Values estimated by a neural network for materials that may not exist (not simulated directly):

crystal	symmetry	system	functional	remark	result
amorphous Ti55Al45 oxide	-	-	ML-r²SCAN+rVV10	a learned potential made the glass	formation energy -3.27 eV/atom
Fm-3m PrN(100) on Cmc21 Hg2AsN3(100)	-	-	ML-r²SCAN+rVV10 with HSE06 band edges	4f levels left out	valence offset (film less substrate) 0.65 eV
C$_4$H$_5$ClN$_2$O$_4$	#14	(211)-oriented surface, from the bulk band edges	ML-HSE	-	ionization potential 7.70 eV
Rh(001) on InTaO4(010) (wolframite structure)	-	-	ML-r²SCAN+rVV10 with HSE06 band edges	-	electron barrier 2.00 eV
amorphous Al68Hf32 oxynitride with 72% N	-	-	ML-r²SCAN with HSE06's shift	a learned potential made the glass; this method failed a lab check	estimated Tauc gap 3.62 eV
Zn$_2$Ag$_5$Sr$_4$	#10	-	ML-r²SCAN	-	plasma frequency 3.94 eV
Co$_3$Fe$_3$N	#227	(311)-oriented surface	ML-r²SCAN+rVV10	-	surface energy 2.63 J/m²
BaLaMnN4	C2/c	-	ML-r²SCAN	-	mean electron mass 1.95 electron masses
AlCoNiTi	#216	-	ML-r²SCAN+rVV10	-	bulk modulus 177 GPa
HfSi(110) [Pnma] contact on RbNdSe$_2$(10$\bar{1}$4) [R$\bar{3}$m]	-	-	ML-r²SCAN+rVV10 with HSE06 band edges	this method failed a lab check; 4f levels left out	electron barrier 0.70 eV
Hg$_3$ZnS$_4$	#160	Zn diffusing interstitially, ion charge: 2, path: the easiest	ML-HSE06 on a learned potential's paths	-	migration barrier 0.61 eV
Hg$_2$MgS$_3$	#44	S antisite on the Hg site	ML-r²SCAN with HSE06 band edges	further charges may be stable	transition level above valence band (+1/0) 0.71 eV
CdSe(100) [F$\bar{4}$3m]/Ta$_2$C(10$\bar{1}$0) [P$\bar{3}$m1]	-	-	ML-r²SCAN+rVV10	this method failed a lab check	work of separation 3.07 J/m²
Ga$_2$Zn$_2$Mg$_7$	#12	-	ML-r²SCAN	-	shear modulus 22.6 GPa
Al$_2$SiTe	#122	Zn-for-Al substitution	an ML model of the study of a defect (r²SCAN, against HSE06's band edges)	further charges may be stable	defect's formation energy in mid-gap, under the growth that favours it 0.72 eV
BeNaRbBr$_4$	#11	vacancy-mediated Br self-diffusion, ion charge: -1, path: the easiest	ML-HSE06 on a learned potential's paths	-	migration barrier 0.23 eV
VMnTlBr$_6$	#5	-	ML-r²SCAN+U+rVV10 and HSE06	-	static permittivity 10.5
amorphous Se-As-B (27 at.% As and 13 at.% B, balance Se)	-	-	ML-r²SCAN+rVV10	a learned potential made the glass	formation energy -0.14 eV/atom
PaN(100) [Fm$\bar{3}$m]/InGa$_4$(101) [Pnnm]	-	-	ML-r²SCAN+rVV10	this method failed a lab check	work of separation 1.93 J/m²
crystalline CaZrN$_2$/a-HfO$_2$ gate stack	-	-	ML-r²SCAN	a learned potential made the glass	unrelaxed work of separation 2.19 J/m²
fcc Cu	-	dilute limit of Ti doping	ML-r²SCAN	-	heat of solution from its element 0.26 eV
MoTe$_2$	#194	Sb-for-Te substitution, defect formation energy minimized over growth conditions	ML-r²SCAN+rVV10 with HSE06 band edges	further charges may be stable	formation energy with Fermi level in mid gap 0.66 eV
ZnHg$_2$MgTe$_4$	#121	(001)-oriented surface, from the bulk band edges	ML-r²SCAN+rVV10	-	ionization potential 5.27 eV
amorphous Al$_{20.8}$Si$_{19.2}$O$_{40.8}$N$_{19.2}$	-	-	ML-r²SCAN	a learned potential made the glass	formation energy -2.35 eV/atom